According to ML-DFT-HSE06, Li1 Mn1 O6 Pb2 (space group P-6m2) has a static dielectric constant of 31.7.